Estimated by a model fitted to DFT

## rutile GeO2 [P42/mnm], interstitial C next to interstitial F
surrogate HSE results
binding energy (positive if they attract) (C_i(0) + F_i(-1) → C_i–F_i(-1)): 0.95 eV

## HfZrO4 (HZO) [No. 7], nearest-neighbor Si_O–Zn_Hf pair, ordered alloy phase
surrogate HSE results
remark: shallow levels aren't counted
transition level above valence band (-2/-4): 3.93 eV

## InGaZnO4 (IGZO) [No. 10], nearest-neighbor Si_Ga–Zr_Zn pair, ordered alloy phase
ML-HSE results
binding energy (positive if they attract) (Si_Ga(+1) + Zr_Zn(+2) → Si_Ga–Zr_Zn(+3)): -0.42 eV

## 2H-WS2 [P63/mmc], B on W's site next to a vacancy of S
estimated HSE results
binding energy (positive if they attract) (B_W(-2) + v_S(0) → B_W–v_S(-2)): 0.7 eV

## cubic diamond (carbon), nearest-neighbor Sb_C–Mn_i pair
ML-predicted HSE results
binding energy (positive if they attract) (Fermi level at the conduction band's bottom): 2.11 eV

## Ge [Fd-3m], Na migration by the vacancy mechanism, diamond-cubic, on Ge's site, paired with a vacancy of Ge, charge +1
ML-estimated r²SCAN results
migration barrier: 1.55 eV

## bixbyite indium oxide [No. 206], hydrogen hopping between interstitial positions, q=+1
ML-predicted HSE results
migration barrier: 0.89 eV

## m-hafnium oxide, nearest-neighbor Li_Hf–S_O pair
estimated HSE results
remark: shallow levels aren't counted
transition level above valence band (+3/+1): 1.88 eV

## h-boron nitride [No. 194], nearest-neighbor Hf_B–Re_B pair
ML-HSE results
remark: shallow levels aren't counted
transition level below conduction band (-1/-2): 0.13 eV

## α-calcium fluoride, nearest-neighbor Hf_Ca–Mg_Ca pair
estimated HSE results
remark: shallow levels aren't counted
transition level above valence band (0/-1): 9.02 eV

## zinc-blende ZnTe [No. 216], niobium hopping between interstitial positions, q=+2
ML-estimated r²SCAN results
migration barrier: 1.5 eV

## monoclinic zirconia [No. 14], boron hopping between interstitial positions, q=+1
surrogate r²SCAN results
migration barrier: 1.23 eV

## wurtzite gallium nitride, nearest-neighbor Fe_Ga–Zr_Ga pair
ML-HSE results
binding energy (positive if they attract) (between neutral defects): 1.15 eV

## ZrSiO4 (zirconium silicate) [No. 141], nearest-neighbor In_Si–v_Si pair
estimated HSE results
binding energy (positive if they attract) (between neutral defects): 1.2 eV

## α-quartz SiO2 [P3221], Be on Si's site next to interstitial vanadium (V, which isn't a vacancy)
ML-predicted HSE results
binding energy (positive if they attract) (Fermi level at the conduction band's bottom): 0.11 eV

## wurtzite AlN [P63mc], Te on N's site next to interstitial vanadium (V, which isn't a vacancy)
surrogate HSE results
remark: shallow levels aren't counted
transition level above valence band (0/-1): 5.46 eV

## 4H-silicon carbide [No. 186], sulfur–vacancy pair moving on the carbon sublattice, q=-2
ML-r²SCAN results
migration barrier: 4.04 eV

## α-alumina [No. 167], nearest-neighbor Na_Al–P_O pair
ML-estimated HSE results
binding energy (positive if they attract) (Fermi level at the valence band's top): 4.68 eV

## zinc-blende GaP [F-43m], Br on P's site next to Ge on Ga's site
ML-HSE results
binding energy (positive if they attract) (between neutral defects): 0.44 eV

## β-silicon nitride, nearest-neighbor C_N–Be_i pair
ML-predicted HSE results
remark: shallow levels aren't counted
transition level below conduction band (+1/-1): 1.38 eV

## zinc-blende GaAs [F-43m], interstitial H next to interstitial Na
ML-estimated HSE results
remark: shallow levels aren't counted
transition level above valence band (+2/0): 0.43 eV

## zinc-blende SiGe [F-43m], H on Si's site next to a vacancy of Ge, an ordered alloy
estimated HSE results
remark: shallow levels aren't counted
transition level above valence band (0/-1): 0.19 eV

## cassiterite (tin dioxide), nearest-neighbor Cu_Sn–Sb_Sn pair
estimated HSE results
binding energy (positive if they attract) (between neutral defects): 2.55 eV

## TiN [Fm-3m], Cr migration by the vacancy mechanism, rock-salt, on N's site, paired with a vacancy of N
estimated r²SCAN results
migration barrier: 3.69 eV

## MgO (magnesium oxide) [No. 225], nearest-neighbor N_O–Sr_Mg pair
ML-predicted HSE results
binding energy (positive if they attract) (between neutral defects): 0.17 eV

## c-silicon, nearest-neighbor K_i–Na_i pair
ML-estimated HSE results
binding energy (positive if they attract) (Fermi level at the conduction band's bottom): -0.25 eV

## 2H-molybdenum disulfide, nearest-neighbor Cl_S–Cu_i pair
ML-HSE results
binding energy (positive if they attract) (Cl_S(0) + Cu_i(0) → Cl_S–Cu_i(0)): 0.46 eV

## zincite (zinc oxide), nearest-neighbor Nb_Zn–Na_i pair
ML-HSE results
binding energy (positive if they attract) (Nb_Zn(+2) + Na_i(+1) → Nb_Zn–Na_i(+3)): -0.92 eV

## sinoite (disilicon dinitride oxide), nearest-neighbor Sb_Si–v_O pair
ML-predicted HSE results
binding energy (positive if they attract) (Sb_Si(-1) + v_O(-1) → Sb_Si–v_O(-2)): 2.24 eV